| Crystal | Symmetry | System | Functional | Electron effective mass [m_e] |
|---|---|---|---|---|
| Mg₃In₃PS₉ | Cm | carriers: electrons | ML-HSE06 with spin-orbit coupling where it matters, over all directions | 0.44 |
| MnF₃ | P321 | - | ML-HSE06 | 1.77 |
| Na₂PtH₂F₈ | C2/m | - | ML-r²SCAN | 5.2 |
| In₂UCl₆ | P2₁/c | - | ML-r²SCAN+rVV10 | 23.6 |